All values below are estimates from a machine-learned model of what the named method would give, not calculations or measurements. Some random noise has been added.

The surrogate HSE06 result for the defect-pair binding energy of the nearest-neighbour configuration of substitutional Mo on the Ge site and a single Re atom replacing Ge in germanium (remark: all defects neutral) is 1.8 eV.
For the binding energy (energy released when two neutral defects form a neutral pair) of one Ru atom in place of a host Si atom and an interstitial Pt atom side by side in silicon, surrogate HSE06 yields about 1.7 eV.
For reference, the surrogate HSE06 pair dissociation energy (energy needed to split the neutral pair into isolated neutral defects) for a single Se atom replacing Si and an extra Cu atom between lattice sites in adjacent positions in the Si lattice is -0.2 eV.
Surrogate HSE06 | Be substituting for Si and an extra Mo atom between lattice sites side by side in silicon | pair binding strength (energy by which the neutral pair lies below its separate neutral constituents) | 2.3 eV
Applied to interstitial Al held at a monovacancy with four Bi substituted in its first shell in Ge, surrogate HSE06 gives the trap binding energy (last interstitial only, all species neutral, positive if trapped) as 1.3 eV.
The surrogate HSE06 value of the complex binding energy (sum of the two neutral formation energies minus that of the neutral pair) for S at an interstitial site paired with one Ga atom in place of a host Si atom at nearest-neighbour distance in SiGe, ordered as zinc blende (the real alloy is random) is 0.4 eV.
What does surrogate HSE06 give for the binding energy (drop in energy from two distant neutral defects to one neutral pair) of the nearest-neighbour pair of a single As atom replacing Ge and the F_i defect in SiGe (F-43m)? 1.4 eV.
Note on a complex of one vacancy and one Ga on adjoining lattice sites in germanium with Ti at an interstitial site attached: capture energy (drop in energy on adding one neutral interstitial to the neutral cluster) with surrogate HSE06 is about 2.96 eV.
The surrogate HSE06 prediction for the defect binding energy (pair and separate parts all uncharged, positive means bound) of a complex of the Pt_i defect and an interstitial Co atom at nearest-neighbour separation in SiGe is 0.9 eV.
The value we adopt for the surrogate HSE06 binding energy (energy released when two neutral defects form a neutral pair) of SiGe (F-43m) containing interstitial Hf and Ni occupying one Ge site as nearest neighbours is 2.4 eV.
If surrogate HSE06 is used for a pair of adjacent defects in SiGe, ordered as zinc blende (the real alloy is random) comprising the Mn-on-Si substitution and the Zn-on-Ge substitution, the resulting pair binding strength (energy by which the neutral pair lies below its separate neutral constituents) is 0.3 eV.
The pair binding energy (energy of the isolated neutral defects minus that of the neutral pair) for the V_Si defect next to an extra Zr atom between lattice sites in Si, according to surrogate HSE06, is 3.0 eV.
For reference, the surrogate HSE06 pair binding energy for interstitial Na adjacent to Li occupying one Si site in silicon (remark: all defects neutral) is about 1.8 eV.
Within surrogate HSE06, the neutral-interstitial binding energy for one vanadium atom in an interstitial position attached to a vacant site bordered by one Sb in substitutional positions in Si comes to 2.7 eV.
In surrogate HSE06, the neutral complex binding energy associated with substitutional Cl and an extra Pd atom between lattice sites in adjacent positions in the Ge lattice is about 2.0 eV.
Applied to Ba at a site normally held by Si in the first coordination shell of Ta at a site normally held by Si in silicon, surrogate HSE06 gives the complex binding energy (sum of the two neutral formation energies minus that of the neutral pair) as 3.5 eV.
If you need the sequential binding energy (energy with which the preformed neutral cluster holds one further neutral interstitial) for Si (Fd-3m) containing a single Mo interstitial attached to the vacancy-dopant cluster SbV, surrogate HSE06 gives 2.7 eV.
